Estimated by a model fitted to DFT

compound & space group & case & method & remark & result \\
\hline
hexagonal GeO$_2$ & - & complex of interstitial beryllium and boron on the germanium site & surrogate hybrid DFT (HSE06) & shallow levels aren't counted & trap depth E$_c$ − E$_t$ (+/-) 0.08 eV \\
zinc-blende InP & F-43m & Ga on P's site next to P on In's site & surrogate hybrid DFT (HSE06) & shallow levels aren't counted & trap level E$_t$ − E$_v$ (2+/+) 0.3 eV \\
c-Si & - & complex of interstitial potassium and selenium at a substitutional site & ML-estimated hybrid DFT (HSE06) & shallow levels aren't counted & trap level E$_t$ − E$_v$ (2+/+) 0.24 eV \\
tetragonal rutile SnO$_2$ & - & complex of hafnium on the tin site and calcium on the tin site & ML-estimated hybrid DFT (HSE06) & shallow levels aren't counted & trap level E$_t$ − E$_v$ (+/0) 0.41 eV \\
β-Ga$_2$O$_3$ & - & complex of indium on the gallium site and silver on the gallium site & ML-predicted hybrid DFT (HSE06) & shallow levels aren't counted & trap level E$_t$ − E$_v$ (-/2-) 1.95 eV \\
zincblende GaAs & - & complex of interstitial chromium and selenium on the arsenic site & ML-predicted hybrid DFT (HSE06) & - & complex binding energy (positive if bound) for neutral defects 0.22 eV \\
CaF2 & Fm-3m & As migration by the vacancy mechanism, fluorite-type, on F's site, paired with a vacancy of F, charge -1 & ML-hybrid DFT (HSE06) & - & migration barrier 2.15 eV \\
tetragonal ZrO$_2$ & #137 & migration of the sulfur interstitial, -2 charge state & ML-DFT (r2SCAN) & - & migration barrier 1.31 eV \\
CuAu-I ordered InGaAs$_2$ & #115 & complex of interstitial beryllium and tin on the indium site, an ordered alloy & surrogate hybrid DFT (HSE06) & shallow levels aren't counted & trap level E$_t$ − E$_v$ (3+/+) 0.34 eV \\
2H-WSe$_2$ & - & complex of interstitial copper and aluminum on the tungsten site & ML-predicted hybrid DFT (HSE06) & - & complex binding energy (positive if bound) for (Al$_{W}$–Cu$_{i}$)$^{-}$ from Al$_{W}^{2-}$ + Cu$_{i}^{+}$ 1.06 eV \\
InGaZnO$_4$ & #10 & complex of tantalum on the indium site and phosphorus on the oxygen site, an ordered alloy & estimated hybrid DFT (HSE06) & shallow levels aren't counted & trap level E$_t$ − E$_v$ (5+/3+) 0.91 eV \\
α-quartz SiO$_2$ & #154 & complex of an oxygen monovacancy and calcium on the silicon site & ML-estimated hybrid DFT (HSE06) & shallow levels aren't counted & trap depth E$_c$ − E$_t$ (+/0) 5.69 eV \\
wurtzite GaN & #186 & complex of a nitrogen interstitial and tin on the gallium site & ML-predicted hybrid DFT (HSE06) & shallow levels aren't counted & trap level E$_t$ − E$_v$ (2+/+) 1.15 eV \\
bixbyite In2O3 & Ia-3 & Re on In's site next to interstitial Fe & ML-estimated hybrid DFT (HSE06) & - & complex binding energy (positive if bound) for neutral defects 0.43 eV \\
C & Fd-3m & Fe on C's site next to S on C's site & estimated hybrid DFT (HSE06) & - & complex binding energy (positive if bound) for (Fe$_{C}$–S$_{C}$)$^{+}$ from Fe$_{C}^{0}$ + S$_{C}^{+}$ 2.46 eV \\
m-HfO$_2$ & - & complex of interstitial iron and scandium on the hafnium site & ML-predicted hybrid DFT (HSE06) & - & complex binding energy (positive if bound) for (Sc$_{Hf}$–Fe$_{i}$)$^{3-}$ from Sc$_{Hf}^{-}$ + Fe$_{i}^{2-}$ -0.1 eV \\
cubic Sc$_2$O$_3$ & #206 & complex of fluorine on the oxygen site and chlorine on the oxygen site & surrogate hybrid DFT (HSE06) & - & complex binding energy (positive if bound) for (Cl$_{O}$–F$_{O}$)$^{4+}$ from Cl$_{O}^{3+}$ + F$_{O}^{+}$ -0.58 eV \\
wurtzite ZnO & - & complex of tin on the zinc site and selenium on the oxygen site & ML-predicted hybrid DFT (HSE06) & - & complex binding energy (positive if bound) for E$_F$ at midgap 0 eV \\
hexagonal La$_2$O$_3$ & #164 & vacancy-assisted diffusion of substitutional chlorine on oxygen sites, +3 charge state & ML-hybrid DFT (HSE06) & - & migration barrier 1.35 eV \\
wurtzite AlN & - & complex of interstitial hydrogen and strontium on the aluminum site & ML-estimated hybrid DFT (HSE06) & - & complex binding energy (positive if bound) for neutral defects 4.57 eV \\
4H-SiC & P63mc & Sb on Si's site next to interstitial C & ML-hybrid DFT (HSE06) & - & complex binding energy (positive if bound) for (Sb$_{Si}$–C$_{i}$)$^{0}$ from Sb$_{Si}^{+}$ + C$_{i}^{-}$ 0.48 eV \\
HfZrO$_4$ & #7 & complex of antimony on the hafnium site and carbon on the oxygen site, an ordered alloy & ML-predicted hybrid DFT (HSE06) & - & complex binding energy (positive if bound) for neutral defects 2.47 eV \\
zincblende BAs & #216 & vacancy-assisted diffusion of substitutional calcium on boron sites, -2 charge state & ML-estimated DFT (r2SCAN) & - & migration barrier 3.67 eV \\
cubic ZnS & - & complex of interstitial hydrogen and zirconium on the zinc site & surrogate hybrid DFT (HSE06) & shallow levels aren't counted & trap level E$_t$ − E$_v$ (3+/+) 0.95 eV \\
corundum (Al$_2$O$_3$) & - & complex of interstitial potassium and arsenic on the oxygen site & ML-hybrid DFT (HSE06) & - & complex binding energy (positive if bound) for E$_F$ at midgap 0.82 eV \\
zincblende ZnSe & - & complex of titanium on the zinc site and nitrogen on the selenium site & ML-estimated hybrid DFT (HSE06) & shallow levels aren't counted & trap level E$_t$ − E$_v$ (+/0) 1.42 eV \\
zincblende SiGe & - & complex of interstitial chromium and tin on the germanium site, an ordered alloy & estimated hybrid DFT (HSE06) & - & complex binding energy (positive if bound) for (Sn$_{Ge}$–Cr$_{i}$)$^{+}$ from Sn$_{Ge}^{0}$ + Cr$_{i}^{+}$ 0.12 eV \\
molybdenite (MoS$_2$) & #194 & complex of selenium on the sulfur site and arsenic on the sulfur site & surrogate hybrid DFT (HSE06) & - & complex binding energy (positive if bound) for (As$_{S}$–Se$_{S}$)$^{0}$ from As$_{S}^{0}$ + Se$_{S}^{0}$ -0.04 eV \\
zincblende AlAs & #216 & complex of interstitial sodium and fluorine on the arsenic site & ML-predicted hybrid DFT (HSE06) & shallow levels aren't counted & trap level E$_t$ − E$_v$ (+/-) 1.42 eV \\
HfSiO$_4$ & #141 & complex of zirconium on the hafnium site and phosphorus on the oxygen site & ML-hybrid DFT (HSE06) & shallow levels aren't counted & trap depth E$_c$ − E$_t$ (0/-) 4.28 eV \\
diamond-cubic Ge & Fd-3m & interstitial C next to interstitial H & surrogate hybrid DFT (HSE06) & - & complex binding energy (positive if bound) for (C$_{i}$–H$_{i}$)$^{0}$ from C$_{i}^{-}$ + H$_{i}^{+}$ 2.3 eV \\
β-Si$_3$N$_4$ & #176 & migration of the tin interstitial, +4 charge state & ML-estimated DFT (r2SCAN) & - & migration barrier 0.58 eV \\